Learned estimates of DFT results for materials that may not exist

Calculations on ScFeN₂ (Pmc2₁, #26) (for T = 300 K) with ML-r²SCAN yield a median free path (heat carriers) of 81 nm.